ML-r2SCAN gives the Zn2Ge2AsP3(001) surface (space group C2, no. 5) (from the bulk band edges) a valence band maximum below the vacuum level of 4.75 eV.
ML-r²SCAN+rVV10 gives the (1-12) surface of Ge4Se3S (space group P-1) (from the bulk band edges) a valence band maximum below the vacuum level of 5.22 eV.
ML-r²SCAN+rVV10 gives the SrIn2Te2O2(100) surface (space group P-1, no. 2) (from the bulk band edges) a valence band maximum below the vacuum level of 5.23 eV.
ML-r2SCAN gives the (110) surface of Cr2SiO5 (space group Cmcm) (from the bulk band edges) a valence band maximum below the vacuum level of 5.82 eV.
ML-HSE06 predicts that the SrTiO3(11-20) surface (space group R-3c, no. 167) (from the bulk band edges) has a valence band maximum below the vacuum level of 7.18 eV.
ML-r2SCAN gives the (101) surface of LaY3Nb3PtF24 (space group P21212) (from the bulk band edges) a valence band maximum below the vacuum level of 5.12 eV.
ML-r²SCAN+U predicts that the (110) surface of NiTi2O5 (space group Cmcm) (from the bulk band edges) has a valence band maximum below the vacuum level of 6.52 eV.
ML-HSE06 predicts that the ZnS(10-12) surface (space group P6422, no. 181) (from the bulk band edges) has a valence band maximum below the vacuum level of 6.77 eV.
ML-HSE06 gives the KS4(10-1) surface (space group C2/c, no. 15) (from the bulk band edges) a valence band maximum below the vacuum level of 5.24 eV.
ML-r²SCAN+U gives the Zn2P2O7(001) surface (space group C2/m, no. 12) (from the bulk band edges) a valence band maximum below the vacuum level of 8.56 eV.
ML-HSE06 predicts that the Li4CaSi2S2(01-11) surface (space group P-3m1, no. 164) (from the bulk band edges) has a valence band maximum below the vacuum level of 3.53 eV.
ML-r2SCAN gives the (110) surface of TlCl (space group C2221) (from the bulk band edges) a valence band maximum below the vacuum level of 5.79 eV.
ML-r²SCAN+rVV10 predicts that the (101) surface of AgMg2AlSe4 (space group I-42m) (from the bulk band edges) has a valence band maximum below the vacuum level of 6.07 eV.
ML-HSE06 predicts that the CsGaBr4(11-20) surface (space group R3c, no. 161) (from the bulk band edges) has a valence band maximum below the vacuum level of 7.82 eV.
ML-r2SCAN predicts that the CdGe2O5(110) surface (space group C2/c, no. 15) (from the bulk band edges) has a valence band maximum below the vacuum level of 7.81 eV.
ML-r²SCAN+rVV10 gives the Zn2GeAs4(120) surface (space group Pnma, no. 62) (from the bulk band edges) a valence band maximum below the vacuum level of 4.87 eV.
ML-r2SCAN predicts that the Sr3GeO(210) surface (space group Pm-3m, no. 221) (from the bulk band edges) has a valence band maximum below the vacuum level of 2.39 eV.
ML-HSE06 gives the BaZnGe2O6(110) surface (space group C2/c, no. 15) (from the bulk band edges) a valence band maximum below the vacuum level of 7.94 eV.
ML-r²SCAN+rVV10 gives the Si8H24Cl4N2Pb(100) surface (space group Cmc21, no. 36) (from the bulk band edges) a valence band maximum below the vacuum level of 6.55 eV.
ML-r2SCAN predicts that the SrSc2SiO6(001) surface (space group Pnma, no. 62) (from the bulk band edges) has a valence band maximum below the vacuum level of 6.39 eV.
ML-r2SCAN gives the (10-2) surface of ErNb3O9 (space group P21/m) (from the bulk band edges) (remark: 4f levels left out) a valence band maximum below the vacuum level of 7.85 eV.
ML-HSE06 predicts that the (001) surface of YAgSe2 (space group P-421m) (from the bulk band edges) has a valence band maximum below the vacuum level of 5.57 eV.
ML-HSE06 predicts that the (10-1) surface of C8H8O2S2 (space group P-1) (from the bulk band edges) has a valence band maximum below the vacuum level of 5.75 eV.
ML-HSE06 predicts that the (111) surface of SrCu2O3 (space group Cmmm) (from the bulk band edges) has a valence band maximum below the vacuum level of 5.27 eV.
ML-r2SCAN gives the (110) surface of LaScCrRhO6 (space group P4/m) (from the bulk band edges) a valence band maximum below the vacuum level of 3.53 eV.
ML-HSE06 gives the InCr5S8(130) surface (space group I4/m, no. 87) (from the bulk band edges) a valence band maximum below the vacuum level of 5.87 eV.
ML-r2SCAN predicts that the Cu2CdGeO4(100) surface (space group Pmn21, no. 31) (from the bulk band edges) has a valence band maximum below the vacuum level of 4.99 eV.
ML-r2SCAN predicts that the (11-20) surface of LaAgSeS (space group R-3m) (from the bulk band edges) has a valence band maximum below the vacuum level of 5.14 eV.
ML-r²SCAN+rVV10 gives the (001) surface of Ba2Ca2Sb2S (space group I4/mmm) (from the bulk band edges) a valence band maximum below the vacuum level of 3.10 eV.
ML-HSE06 gives the Ba5P4(101) surface (space group Pnma, no. 62) (from the bulk band edges) a valence band maximum below the vacuum level of 2.69 eV.
ML-r²SCAN+rVV10 predicts that the (010) surface of Sb4H14MnCl4N2 (space group P21/c) (from the bulk band edges) has a valence band maximum below the vacuum level of 5.22 eV.
ML-r²SCAN+rVV10 gives the (010) surface of Ba6Y3Al2GaTe15 (space group Pm) (from the bulk band edges) a valence band maximum below the vacuum level of 5.18 eV.